- Pb2Al2O5 (Pna21), (110) surface: ML-r2SCAN+U ionization potential (IP) 5.47 eV
- ordered ZrSe0.5S0.5 (P4_2/n, No. 86), (110) surface plane: ML-r2SCAN+rVV10 γ_surf 0.99 J m-2